Estimated by a model fitted to DFT

Crystal; Symmetry; Case; Theory; Remark; Result
3C-SiC; -; Zn–Al complex (Zn_{Si}–Al_{Si}); ML-estimated HSE; shallow levels aren't counted; trap level Et − Ev (2-/-) 0.9 eV
zircon (ZrSiO₄); -; Si–As complex (Si_{Zr}–As_{Zr}); ML-estimated HSE; shallow levels aren't counted; trap level Et − Ev (4-/3-) 6.28 eV
Si2N2O; Cmc21; F on N's site next to Y on Si's site; surrogate HSE; shallow levels aren't counted; trap level Et − Ev (3-/-) 5.95 eV
m-HfO₂; -; Re–F complex (Re_{Hf}–F_{O}); ML-HSE; shallow levels aren't counted; trap level Et − Ev (2+/3+) 2.35 eV
wurtzite ZnO; P63mc; Ge on Zn's site next to interstitial Cr; ML-HSE; shallow levels aren't counted; trap level Et − Ev (3+/4+) 0.71 eV
beta-Ga₂O₃; C2/m, no. 12; Ta–Mg complex (Ta_{Ga}–Mg_{Ga}); ML-predicted HSE; shallow levels aren't counted; trap level Et − Ev (0/+) 3.79 eV
monoclinic ZrO₂; P2₁/c, no. 14; W–N complex (W_{Zr}–N_{O}); ML-estimated HSE; shallow levels aren't counted; trap level Et − Ev (4+/6+) 1.09 eV
α-quartz SiO₂; -; C–Re complex (Cᵢ–Re_{Si}); estimated HSE; shallow levels aren't counted; trap level Et − Ev (2-/-) 7.19 eV